Estimated by a model fitted to DFT

Task: estimate the ML-predicted r²SCAN+rVV10 result for Co₂Si(101) deposited on Ni₂In₃(0001).
Answer: separation work 2.75 J/m²

Task: estimate the ML-predicted r²SCAN+rVV10 result for I4/mmm TiH2(101) on Cmce P(010) (remark: this method failed a lab check: work of separation).
Answer: separation work 0.74 J/m²

Task: estimate the ML-predicted r²SCAN+rVV10 result for Cr₃C(011) deposited on RbTmO₂(101̄4) (remark: this method failed a lab check: work of separation).
Answer: separation work 2.03 J/m²

Q: What does ML-predicted r²SCAN+rVV10 give for P63/mmc Ti(0001) on P6322 BaAl2O4(0001) (remark: this method failed a lab check: work of separation)?
A: The separation work is 2.57 J/m².

Q: What does ML-predicted r²SCAN+rVV10 give for Tm(0001) deposited on CdZnTe₂(112) [zincblende (110)] (remark: this method failed a lab check: work of separation)?
A: The separation work is 1.93 J/m².

Q: What does ML-predicted r²SCAN+rVV10 give for orthorhombic SrZrO₃(001) deposited on NaLuS₂(101̄4)?
A: The separation work is 0.84 J/m².

Task: estimate the ML-predicted r²SCAN+rVV10 result for SrPd₂(100) deposited on SrHCl(001) (remark: this method failed a lab check: work of separation).
Answer: separation work 0.6 J/m²

Task: estimate the ML-predicted r²SCAN+rVV10 result for tetragonal ZrO₂(101) deposited on Rb₂PtS₂(011).
Answer: separation work 0.58 J/m²

Q: What does ML-predicted r²SCAN+rVV10 give for BaNb₄O₆(001) deposited on AlB2-type YSi₂(112̄0)?
A: The separation work is 1.25 J/m².

Q: What does ML-predicted r²SCAN+rVV10 give for Au(111) deposited on AuSn(0001)?
A: The separation work is 1.87 J/m².

Task: estimate the ML-predicted r²SCAN+rVV10 result for P6322 Ni3N(0001) on P63/mcm Sc5Si3(0001).
Answer: separation work 3.92 J/m²

Task: estimate the ML-predicted r²SCAN+rVV10 result for Ti₂GaN(0001) deposited on LaYO₃(110) (remark: this method failed a lab check: work of separation).
Answer: separation work 2.47 J/m²

Task: estimate the ML-predicted r²SCAN+rVV10 result for the MoO₃(100)/NiAl(110) interface (remark: this method failed a lab check: a work of adhesion's change between two substrates).
Answer: ideal work of separation (W_sep) 1.33 J/m²

Task: estimate the ML-predicted r²SCAN+rVV10 result for V₂C(110) deposited on ScAl₃(111).
Answer: separation work 3.42 J/m²

Q: What does ML-predicted r²SCAN+rVV10 give for Ta₂B(001) deposited on BaSrTi₂O₆(110) [perovskite (100)] (remark: this method failed a lab check: work of separation)?
A: The separation work is 3.38 J/m².

Task: estimate the ML-predicted r²SCAN+rVV10 result for Ru(101̄1) deposited on HoRh(100).
Answer: separation work 4.61 J/m²

Task: estimate the ML-predicted r²SCAN+rVV10 result for InP(110) deposited on Y₃Al₅O₁₂(110).
Answer: separation work 1.2 J/m²

Task: estimate the ML-predicted r²SCAN+rVV10 result for MoC(101̄0) deposited on Cu₂S(101) (remark: this method failed a lab check: work of separation).
Answer: separation work 2.1 J/m²

Task: estimate the ML-predicted r²SCAN+rVV10 result for Fm-3m AcH2(111) on P-3m1 Ni2In3(0001).
Answer: separation work 2.14 J/m²

Task: estimate the ML-predicted r²SCAN+rVV10 result for hexagonal NbN(101̄0) deposited on Co₂AlSi₂(011̄1).
Answer: separation work 2.17 J/m²

Task: estimate the ML-predicted r²SCAN+rVV10 result for Pbcn Mo2C(010) on P42/mnm MgSb2O6(101) (remark: this method failed a lab check: work of separation).
Answer: separation work 2.77 J/m²

Q: What does ML-predicted r²SCAN+rVV10 give for P6/mmm VB2(10-11) on Pnma BaCu2Se2(100) (remark: this method failed a lab check: work of separation)?
A: The separation work is 1.72 J/m².

Task: estimate the ML-predicted r²SCAN+rVV10 result for Pmc21 InGaN2(010) [wurtzite (10-10)] on Pnma TaVO5(100).
Answer: separation work 0.65 J/m²

Task: estimate the ML-predicted r²SCAN+rVV10 result for CoSn(202̄1) deposited on Na₂S(111) (remark: this method failed a lab check: work of separation).
Answer: separation work 0.39 J/m²

Q: What does ML-predicted r²SCAN+rVV10 give for Hf₅Al₃N(101̄0) deposited on Ru(101̄0)?
A: The separation work is 5.06 J/m².

Q: What does ML-predicted r²SCAN+rVV10 give for Ti(0001) deposited on ZnWO₄(010) (remark: this method failed a lab check: work of separation)?
A: The separation work is 3.29 J/m².

Task: estimate the ML-predicted r²SCAN+rVV10 result for PtGe₂(010) deposited on AgIn₅Se₈(001) (remark: this method failed a lab check: work of separation).
Answer: separation work 0.62 J/m²

Q: What does ML-predicted r²SCAN+rVV10 give for Fm-3m LaBi(100) on P4/mmm CoPt(001)?
A: The separation work is 2.51 J/m².

Task: estimate the ML-predicted r²SCAN+rVV10 result for SrNbO₃(101) deposited on SrHfO₃(010) (remark: this method failed a lab check: work of separation).
Answer: separation work 2.89 J/m²

Q: What does ML-predicted r²SCAN+rVV10 give for LaCu₂(0001) deposited on CrB(010)?
A: The separation work is 3.79 J/m².

Task: estimate the ML-predicted r²SCAN+rVV10 result for SrRuO₃(010) deposited on HoS(100).
Answer: separation work 4.39 J/m²

Q: What does ML-predicted r²SCAN+rVV10 give for Na₃OCl(110) deposited on CuGaS₂(110)?
A: The separation work is 0.35 J/m².